ML-r2SCAN meta-GGA predicts that calcium indium sulfide [Cmcm, no. 63] has a hole mass of 1.17 m_e. ML-r2SCAN+rVV10 gives glassy Al27As20Te53 (at.%) (remark: a learned potential made the glass) a Young's modulus of 26.6 GPa. ML-r2SCAN+rVV10 predicts that the LaRu2(100)/ferroelectric orthorhombic HfO2(100) interface, fit 2 (remark: this method failed a lab check) has a work of separation of 1.95 J/m². ML-HSE06 hybrid DFT gives CsCO2P5 [Cc] an electronic permittivity of 3.75.